Values estimated by a neural network for possibly hypothetical materials (not first-principles results):

- Ga₂Si₂O₅(OH)₄ in bilayer form: ML-r2SCAN+rVV10 (remark: this method failed a lab check) work of separation W_sep 0.37 J/m2
- NaRhSe₂ (213̄0) [No. 164]: an ML model of the study of adsorption in HSE06 (starting from r2SCAN's structures) energy of adsorption of CO from the Heyd–Scuseria–Ernzerhof (HSE06) functional -1.3 eV
- amorphous Sr0.8Mg0.2O1 on 4H-SiC: ML-r2SCAN with hybrid band edges (remark: a learned potential made the glass; this method failed a lab check) CBO (insulator relative to the semiconductor) -0.5 eV
- LiAl₄ZnRh₂ [No. 139]: ML-r2SCAN+rVV10 predicted bandgap energy 0.0 eV